# Surrogate-model predictions for possibly hypothetical materials (not simulated directly)

When amorphous Al83Ge13La4 oxide is calculated with ML-r²SCAN with HSE06's shift (remark: a learned potential made the glass; this method failed a lab check), the predicted Tauc gap is 5.39 eV.
When Br8Cu2Pu (space group P-1, no. 2) is calculated with ML-HSE06, the predicted band gap is 1.45 eV.
When TiTaB (space group Cmcm) is calculated with ML-r2SCAN (remark: without LO-TO splitting), the highest zone-center phonon frequency is 646 cm⁻¹.
When PdPtSrY (space group F-43m, no. 216) is calculated with ML-r2SCAN, the plasma frequency is 5.49 eV.
When amorphous Ge35Sb24Te41 is calculated with ML-HSE06 (remark: a learned potential made the glass), the predicted gap without tail states is 1.19 eV.
We ran ML-HSE06 on Ba2CeO6U (space group P21/c, no. 14) and found that its predicted band gap is 2.67 eV.
When ZnO/In0.3125Al0.375Ga0.3125N on GaN(0001) is calculated with ML-HSE06 + SOC (remark: this method failed a lab check), the hole barrier from the first layer into the second is 0.01 eV.
We ran ML-r2SCAN on a RuO2/GaSb(100) stack and found that its interface energy is -2.09 J/m².